orthorhombic Sc2ZrAl2 [Cmcm] by ML-r2SCAN → ε2^inter(5 eV) 6.74